Approximate values from a learned model for materials that may not exist (not simulated directly).

ML-r²SCAN run on amorphous Mo0.52Cu0.34Al0.14 (remark: a learned potential made the glass) finished: mass per unit volume = 8.70 g/cm³
ML-r2SCAN+rVV10 with HSE06 band edges run on Cu (111) contact to 1L-phosphorene (remark: this method failed a lab check) finished: n-type Schottky barrier = 0.46 eV
ML-r2SCAN+rVV10 with HSE06 band edges run on CoAl(110) on MoO3(100) (molybdite structure) finished: n-type Schottky barrier = 0.33 eV
ML-HSE run on BaSrAg2Te2F2 (P4mm), O_F center (remark: further charges may be stable) finished: (-1/0) charge transition level above the VBM = 0.03 eV
ML-r2SCAN with HSE06 band edges run on Ba2MgTeO6 (C2/m), Pd on Mg's site, in the growth that favours it most (remark: further charges may be stable) finished: E_form (E_F at midgap) = 0.72 eV
ML-r2SCAN0 run on tin tantalum oxide Sn2TaO6 (Pnna) finished: static dielectric constant = 23.7
ML-r²SCAN run on Rh3Hf electrode on amorphous Al2O3 (remark: a learned potential made the glass) finished: unrelaxed work of separation = 1.96 J/m^2
ML-r²SCAN run on zirconium copper phosphide ZrCu2P2 (P-3m1) finished: ħω_p = 2.76 eV
ML-r²SCAN run on Rh/GaAs (001) contact finished: γ_int = 0.03 J/m^2
ML-r2SCAN+rVV10 run on Pb (111) coating on PtCoO2 (11−20) (delafossite structure) (remark: this method failed a lab check) finished: ideal work of separation = 1.53 J/m^2
an ML model of a learned potential run on amorphous Si0.51Sc0.42Al0.07O1.76 finished: density (d) = 2.86 g/cm³
ML-r2SCAN+rVV10 run on InSiPS (Pmn21), pair of P_In and In_P antisite defects, charge: 0 finished: energy required to interchange two atoms on nearby lattice sites = 2.37 eV